Surrogate-model predictions

With surrogate HSE, we obtain for the vacancy-C pair (Va_{Ga}–Cᵢ) in wurtzite GaN a pair binding energy for Va_{Ga} (q = -2) + Cᵢ (q = +1) -> (Va_{Ga}-Cᵢ) (q = -1) (isolated defects minus complex) of 5.12 eV.
Calculations on the As-Se pair (AsO–SeO) in α-quartz SiO₂ (P3₂21) with estimated HSE yield a pair binding energy for neutral defects (isolated defects minus complex) of 0.69 eV.
Calculations on Na on Si's site next to Pt on Si's site in diamond cubic Si (Fd-3m) with ML-HSE (remark: shallow levels aren't counted) yield a (0/-1) thermodynamic transition level above the valence band edge of 0.62 eV.
With ML-r²SCAN, we obtain for diffusion of the Fe_{Si}-Va_{Si} complex in orthorhombic NiSi a migration barrier of 1.74 eV.
Calculations on the Ge-Zr pair (GeHf–ZrHf) in hafnon (HfSiO₄) with surrogate HSE (remark: shallow levels aren't counted) yield a (+1/0) thermodynamic transition level below the conduction band edge of 6.91 eV.
With ML-predicted HSE, we obtain for the N-Sr pair (NO–SrGa) in beta-Ga₂O₃ a pair binding energy for neutral defects (isolated defects minus complex) of 1.07 eV.
Calculations on the P-vacancy pair (PC–VC) in 4H-SiC with ML-predicted HSE (remark: shallow levels aren't counted) yield a (+1/0) thermodynamic transition level above the valence band edge of 2.06 eV.
With surrogate r²SCAN, we obtain for Mo diffusing interstitially in zinc-blende ZnSe (q = +3) a migration barrier of 1.34 eV.
With estimated HSE, we obtain for diffusion of the Li_{Ga}-Va_{Ga} complex in zinc-blende GaAs (q = -5) a migration barrier of 1.84 eV.
Calculations on Sb on Zn's site next to interstitial Li in wurtzite ZnO (P63mc) with surrogate HSE (remark: shallow levels aren't counted) yield a (+4/+3) thermodynamic transition level above the valence band edge of 1.12 eV.
Calculations on Cu on Sr's site next to Hf on Sr's site in tetragonal SrTiO3 (I4/mcm) with ML-HSE (remark: shallow levels aren't counted) yield a (+1/0) thermodynamic transition level above the valence band edge of 3.32 eV.
Calculations on S diffusing interstitially in zircon-type ZrSiO₄ (q = +2) with ML-r²SCAN yield a migration barrier of 1.4 eV.
Calculations on the Ge-Cu pair (Ge_{Al}–Cuᵢ) in sapphire (Al₂O₃) with ML-predicted HSE (remark: shallow levels aren't counted) yield a (+3/+2) thermodynamic transition level above the valence band edge of 2.16 eV.
Calculations on the P-Sc pair (PC–ScC) in C (Fd3̄m) with ML-estimated HSE (remark: shallow levels aren't counted) yield a (+2/+1) thermodynamic transition level above the valence band edge of 0.53 eV.
With ML-HSE, we obtain for the vacancy-Li pair (Va_{Al}–Liᵢ) in wurtzite AlN a pair binding energy for Va_{Al} (q = 0) + Liᵢ (q = +1) -> (Va_{Al}-Liᵢ) (q = +1) (isolated defects minus complex) of 1.45 eV.
With surrogate HSE, we obtain for the Sr-Be pair (Sr_{Hf}–Beᵢ) in monoclinic HfO₂ a pair binding energy for Sr_{Hf} (q = 0) + Beᵢ (q = +2) -> (Sr_{Hf}-Beᵢ) (q = +2) (isolated defects minus complex) of 0.35 eV.